VTc7As15Te (Pm), (11-1) surface | ML-RPBE | hydrogen adsorption energy calculated with the RPBE functional 0.0 eV
Mg dissolved in Al at 900 K | ML-DFT-r2SCAN | free energy of solute segregation to grain boundaries -0.3 eV
YTaO4(001) covered by Ra(100) | ML-r2SCAN+rVV10 with HSE06 band edges (remark: this method failed a lab check) | Φ_Bn 0.5 eV
interface between Lu3Ti and amorphous ZrO2 | ML-DFT-r2SCAN (remark: a learned potential made the glass; this method failed a lab check) | Φ_m,eff 3.6 eV